1. Sr2Au3Sn5 [Ibam]: ML-r2SCAN estimated band gap 0.00 eV